A machine-learned model estimated all of the following values to approximate the stated functional; they are not calculations or measurements. Some random noise has been added.

Note on an overlayer of Os (0001) on C-ended tungsten carbide-type WC (0001) with O at a dose of 1.3e15 cm^-2 at the buried interface (remark: this method has passed no lab check, and failed one on pairs that react): interfacial work of separation with estimated r2SCAN+rVV10 is 0.9 J m⁻².
The estimated HSE06 result for the binding energy (positive if they attract) (between neutral defects) of a H atom occupying a Ge lattice site paired with a Sc atom occupying a Si lattice site in zincblende Si0.5Ge0.5 (#216, alloy in an ordered configuration) is 3.01 eV.
The short answer is that the estimated HSE06 total binding energy for a cluster of three Se and one Ge substituted next to a vacancy in diamond cubic silicon (Fd-3m) (remark: all defects neutral) is about 9.0 eV.
The entry for diamond-cubic Ge (Fd-3m, No. 227) containing W at an interstitial site attached to a cluster of three As substituted next to a vacancy records the estimated HSE06 interstitial trapping energy (energy before capture minus energy after, neutral charge states throughout) as 2.6 eV.
